Surrogate-model predictions

formula  method  work of separation W_sep [J/m²]
Tl(10-11) [P6₃/mmc]/Hf(0001) [P6₃/mmc]  ML-r2SCAN+rVV10  2.19